Estimates for ideal, clean interfaces

| Formula | Theory | Remark | Work of separation per unit area [J/m2] |
|---|---|---|---|
| film of tetragonal NbP(001) on cubic KBr(110) | ML-estimated r2SCAN+rVV10 | this method failed a lab check: work of separation | 0.73 |
| film of orthorhombic NiSi(111) on orthorhombic ThS2(100) | ML-estimated r2SCAN+rVV10 | this method failed a lab check: work of separation | 1.31 |
| film of cubic Laves phase YNi2(100) on cubic TiNiSn(110) | ML-estimated r2SCAN+rVV10 | this method failed a lab check: work of separation | 3.19 |
| film of TiSi2(010) (Fddd) on α-Ta(100) | ML-estimated r2SCAN+rVV10 | - | 4.2 |